Estimated by a model fitted to DFT

Task: estimate the ML-estimated HSE06 result for interstitial Cl next to interstitial Co in 4H-SiC [P63mc].
Answer: pair binding energy (Cl_i[−1] + Co_i[+1] → (Cl_i–Co_i)[0], positive if bound) 1.18 eV

Q: What does surrogate HSE06 give for the Mo–Sr complex (Mo_La–Sr_La) in hexagonal La2O3?
A: The pair binding energy (Mo_La[−1] + Sr_La[−1] → (Mo_La–Sr_La)[−2], positive if bound) is 0.03 eV.

Task: estimate the ML-HSE06 result for the Na–P complex (Na_Ge–P_Ge) in alpha-quartz GeO2.
Answer: pair binding energy (Na_Ge[0] + P_Ge[+1] → (Na_Ge–P_Ge)[+1], positive if bound) 1.23 eV

Q: What does ML-estimated HSE06 give for the C–P complex (C_O–P_O) in beta-Ga2O3?
A: The pair binding energy (C_O[+4] + P_O[+3] → (C_O–P_O)[+7], positive if bound) is -1.95 eV.

Q: What does surrogate HSE06 give for the Re–Co complex (Re_Zn–Co_i) in zinc-blende ZnS?
A: The pair binding energy (Re_Zn[0] + Co_i[+1] → (Re_Zn–Co_i)[+1], positive if bound) is 0.47 eV.

Task: estimate the ML-estimated HSE06 result for Hf on Mg's site next to interstitial vanadium (V, which isn't a vacancy) in MgO [Fm-3m].
Answer: pair binding energy (Hf_Mg[0] + vanadium_i[0] + e⁻ → (Hf_Mg–vanadium_i)[−1], positive if bound) 1.38 eV

Q: What does ML-HSE06 give for interstitial C next to interstitial vanadium (V, which isn't a vacancy) in C [Fd-3m]?
A: The pair binding energy (C_i[0] + vanadium_i[+1] → (C_i–vanadium_i)[+1], positive if bound) is 4.74 eV.

Task: estimate the ML-HSE06 result for the Sc–Sc complex (Sc_Ca–Sc_Ca) in cubic CaF2 [Fm-3m].
Answer: pair binding energy (E_F at midgap, positive if bound) -0.23 eV

Q: What does ML-predicted HSE06 give for La on Al's site next to Sn on Al's site in alpha-Al2O3 [R-3c]?
A: The pair binding energy (La_Al[0] + Sn_Al[+1] → (La_Al–Sn_Al)[+1], positive if bound) is 0.23 eV.

Q: What does ML-estimated HSE06 give for the Li–Zn complex (Li_Ti–Zn_Ti) in anatase TiO2?
A: The pair binding energy (Li_Ti[−3] + Zn_Ti[−2] → (Li_Ti–Zn_Ti)[−5], positive if bound) is -0.49 eV.

Q: What does estimated HSE06 give for the Sb–C complex (Sb_Ge–C_i) in diamond-cubic Ge [Fd-3m]?
A: The pair binding energy (neutral pair from neutral constituents, positive if bound) is 0.56 eV.

Task: estimate the ML-predicted HSE06 result for the Mn–N complex (Mn_i–N_i) in cuprite (Cu2O).
Answer: pair binding energy (Mn_i[+1] + N_i[0] → (Mn_i–N_i)[+1], positive if bound) 1.85 eV

Task: estimate the ML-predicted HSE06 result for Y on Hf's site next to interstitial Hf in HfZrO4 [Pc] (an ordered alloy).
Answer: pair binding energy (Y_Hf[−1] + Hf_i[0] → (Y_Hf–Hf_i)[−1], positive if bound) 0.31 eV

Task: estimate the ML-HSE06 result for Sc on In's site next to interstitial Na in bixbyite In2O3 [Ia-3].
Answer: pair binding energy (Sc_In[0] + Na_i[+1] → (Sc_In–Na_i)[+1], positive if bound) 0.12 eV

Q: What does surrogate HSE06 give for the As–B complex (As_In–B_In) in ZB InP?
A: The pair binding energy (E_F at the VBM, positive if bound) is 0.03 eV.

Q: What does ML-predicted HSE06 give for C on Ga's site next to interstitial Ga in wurtzite GaN [P63mc]?
A: The pair binding energy (E_F at the VBM, positive if bound) is 1 eV.

Task: estimate the ML-estimated HSE06 result for Hf on Be's site next to interstitial H in wurtzite BeO [P63mc].
Answer: pair binding energy (Hf_Be[−2] + H_i[−1] → (Hf_Be–H_i)[−3], positive if bound) 0.26 eV

Q: What does ML-HSE06 give for interstitial C next to interstitial H in zinc-blende CdTe [F-43m]?
A: The pair binding energy (C_i[0] + H_i[+1] + e⁻ → (C_i–H_i)[0], positive if bound) is 1.01 eV.

Task: estimate the surrogate HSE06 result for the C–S complex (C_O–S_O) in orthorhombic Si2N2O [Cmc21].
Answer: pair binding energy (C_O[0] + S_O[0] → (C_O–S_O)[0], positive if bound) 0.55 eV

Task: estimate the ML-HSE06 result for P on O's site next to a vacancy of O in rutile SnO2 [P42/mnm].
Answer: pair binding energy (P_O[−1] + V_O[+2] → (P_O–V_O)[+1], positive if bound) 1.88 eV

Q: What does ML-HSE06 give for the Be–Fe complex (Be_B–Fe_B) in cubic BAs [F-43m]?
A: The pair binding energy (Be_B[−1] + Fe_B[−1] → (Be_B–Fe_B)[−2], positive if bound) is -0.41 eV.

Q: What does ML-HSE06 give for the Fe–Zr complex (Fe_La–Zr_La) in rhombohedral LaAlO3 [R-3c]?
A: The pair binding energy (E_F at the CBM, positive if bound) is 0.33 eV.

Task: estimate the ML-predicted HSE06 result for the N–P complex (N_S–P_Mo) in 2H-MoS2.
Answer: pair binding energy (E_F at the CBM, positive if bound) -0.4 eV

Q: What does estimated HSE06 give for Cd on Al's site next to interstitial N in wurtzite AlN [P63mc]?
A: The pair binding energy (Cd_Al[−1] + N_i[+1] → (Cd_Al–N_i)[0], positive if bound) is 0.9 eV.

Task: estimate the ML-predicted HSE06 result for Cu on Si's site next to interstitial Fe in α-quartz SiO2 [P3221].
Answer: pair binding energy (Cu_Si[−2] + Fe_i[+1] → (Cu_Si–Fe_i)[−1], positive if bound) 3.89 eV

Q: What does ML-HSE06 give for the N–Sn complex (N_Ge–Sn_Ge) in zinc-blende SiGe [F-43m] (an ordered alloy)?
A: The pair binding energy (neutral pair from neutral constituents, positive if bound) is 0.23 eV.

Q: What does ML-HSE06 give for the N–Cr complex (N_Si–Cr_i) in c-Si?
A: The pair binding energy (E_F at midgap, positive if bound) is 1.53 eV.

Q: What does ML-HSE06 give for the Nb–Zn complex (Nb_Ga–Zn_Ga) in cubic GaAs?
A: The pair binding energy (Nb_Ga[0] + Zn_Ga[−1] → (Nb_Ga–Zn_Ga)[−1], positive if bound) is 0.05 eV.

Task: estimate the ML-estimated HSE06 result for the In–Te complex (In_Hf–Te_O) in monoclinic HfO2 [P21/c].
Answer: pair binding energy (In_Hf[−1] + Te_O[0] → (In_Hf–Te_O)[−1], positive if bound) 0.69 eV

Task: estimate the ML-HSE06 result for the Sn–Y complex (Sn_Si–Y_Si) in tetragonal ZrSiO4 [I41/amd].
Answer: pair binding energy (Sn_Si[0] + Y_Si[+1] → (Sn_Si–Y_Si)[+1], positive if bound) 0.18 eV

Q: What does ML-estimated HSE06 give for the Se–H complex (Se_P–H_i) in cubic GaP?
A: The pair binding energy (Se_P[+1] + H_i[−1] → (Se_P–H_i)[0], positive if bound) is 0.8 eV.

Q: What does ML-HSE06 give for the Fe–H complex (Fe_Zn–H_i) in wurtzite ZnO?
A: The pair binding energy (E_F at midgap, positive if bound) is -0.26 eV.